Estimates for ideal, clean interfaces

Task: estimate the ML-predicted r2SCAN+rVV10 result for rhombohedral BaGeF6(01-12) on a cubic CsPbF3(100) substrate.
Answer: interface separation energy 0.6 J/m2

Q: What does ML-predicted r2SCAN+rVV10 give for tetragonal TaO2(100) on an orthorhombic TiSi(210) substrate?
A: The interface separation energy is 1.4 J/m2.

Task: estimate the ML-predicted r2SCAN+rVV10 result for Pm-3m PdCu3(110) on I4/mmm MoSi2(001).
Answer: interface separation energy 3.7 J/m2

Task: estimate the ML-predicted r2SCAN+rVV10 result for hexagonal Ru(0001) on a cubic Mo3Ga(111) substrate.
Answer: interface separation energy 4.8 J/m2

Task: estimate the ML-predicted r2SCAN+rVV10 result for monoclinic Ca3WO6(10-1) on a cubic Ba2MgWO6(110) substrate.
Answer: interface separation energy 2.7 J/m2

Task: estimate the ML-predicted r2SCAN+rVV10 result for cubic PrHg(110) on a hexagonal Co(0001) substrate.
Answer: interface separation energy 3 J/m2

Q: What does ML-predicted r2SCAN+rVV10 give for cubic Pt(100) on an orthorhombic LaRh(010) substrate?
A: The interface separation energy is 3.8 J/m2.

Q: What does ML-predicted r2SCAN+rVV10 give for cubic YSb(100) on a tetragonal V3B2(100) substrate?
A: The interface separation energy is 2.3 J/m2.

Q: What does ML-predicted r2SCAN+rVV10 give for cubic ZrN(100) on a cubic LiGa(100) substrate?
A: The interface separation energy is 1.5 J/m2.

Q: What does ML-predicted r2SCAN+rVV10 give for orthorhombic Ca3Ti2O7(100) on a tetragonal CaWO4(001) substrate?
A: The interface separation energy is 1.1 J/m2.

Q: What does ML-predicted r2SCAN+rVV10 give for the CuPd(110)/anti-anatase-type Mo2N(101) interface (remark: this method has passed no lab check, and failed one on pairs that react)?
A: The work of interfacial separation per unit area is 3.2 J/m2.

Task: estimate the ML-predicted r2SCAN+rVV10 result for cubic Fe(110) on a tetragonal BaNb7O9(001) substrate.
Answer: interface separation energy 1.9 J/m2

Q: What does ML-predicted r2SCAN+rVV10 give for cubic BaF2(111) on a rhombohedral Ba3V2O8(0001) substrate?
A: The interface separation energy is 0.3 J/m2.

Task: estimate the ML-predicted r2SCAN+rVV10 result for rhombohedral Sb2Te3(0001) on a rhombohedral Sb2Te2Se(0001) substrate.
Answer: interface separation energy 0.3 J/m2

Q: What does ML-predicted r2SCAN+rVV10 give for tetragonal Ta2Ni(211) on a cubic CsAu(110) substrate (remark: this method failed a lab check: work of separation)?
A: The interface separation energy is 1.7 J/m2.

Q: What does ML-predicted r2SCAN+rVV10 give for cubic HoS(100) on a rhombohedral Bi(0001) substrate?
A: The interface separation energy is 0.8 J/m2.

Task: estimate the ML-predicted r2SCAN+rVV10 result for cubic ErMg(110) on a tetragonal NbGa3(001) substrate.
Answer: interface separation energy 2.9 J/m2

Q: What does ML-predicted r2SCAN+rVV10 give for hexagonal Os(0001) on a trigonal AlPO4(0001) substrate (remark: this method failed a lab check: work of separation)?
A: The interface separation energy is 2 J/m2.

Task: estimate the ML-predicted r2SCAN+rVV10 result for orthorhombic YSi(010) on an orthorhombic Ni2Si(100) substrate.
Answer: interface separation energy 3.3 J/m2

Task: estimate the ML-predicted r2SCAN+rVV10 result for cubic Li2Te(111) on a tetragonal CaGeN2(001) substrate.
Answer: interface separation energy 0.8 J/m2

Task: estimate the ML-predicted r2SCAN+rVV10 result for Pm-3m Cu3Au(111) on Cmcm NbB(001).
Answer: interface separation energy 3.5 J/m2

Task: estimate the ML-predicted r2SCAN+rVV10 result for R-3 SbI3(10-11) on Fm-3m Cs2ZrCl6(100).
Answer: interface separation energy 0.2 J/m2

Q: What does ML-predicted r2SCAN+rVV10 give for cubic PrPt2(111) on a trigonal HfTe2(0001) substrate?
A: The interface separation energy is 1.3 J/m2.

Q: What does ML-predicted r2SCAN+rVV10 give for tetragonal AgYTe2(100) on a rhombohedral AlF3(10-14) substrate?
A: The interface separation energy is 0.9 J/m2.

Q: What does ML-predicted r2SCAN+rVV10 give for Fm-3m TiN(100) on R-3c Ni3C(10-14)?
A: The interface separation energy is 2.8 J/m2.

Q: What does ML-predicted r2SCAN+rVV10 give for cubic LaRh2(111) on a hexagonal BeO(0001)A substrate (remark: this method failed a lab check: work of separation)?
A: The interface separation energy is 2.1 J/m2.

Q: What does ML-predicted r2SCAN+rVV10 give for R-3m PdCoO2(01-12) on Fm-3m Cs2GeF6(111) (remark: this method failed a lab check: work of separation)?
A: The interface separation energy is 0.3 J/m2.

Task: estimate the ML-predicted r2SCAN+rVV10 result for tetragonal V5Si3(110) on a cubic ThN(110) substrate.
Answer: interface separation energy 2.6 J/m2

Q: What does ML-predicted r2SCAN+rVV10 give for the Fe(110)/Sn-terminated 211 MAX-type Ti2SnC(0001) interface (remark: this method has passed no lab check, and failed one on pairs that react)?
A: The work of interfacial separation per unit area is 3.4 J/m2.

Q: What does ML-predicted r2SCAN+rVV10 give for cubic ThO2(111) on a rhombohedral TlErS2(0001) substrate?
A: The interface separation energy is 0.3 J/m2.

Task: estimate the ML-predicted r2SCAN+rVV10 result for cubic Sc2O3(100) on a tetragonal Ca4Bi2O(001) substrate.
Answer: interface separation energy 0.9 J/m2

Task: estimate the ML-predicted r2SCAN+rVV10 result for cubic ThTe(110) on a tetragonal TiGa3(001) substrate.
Answer: interface separation energy 2.3 J/m2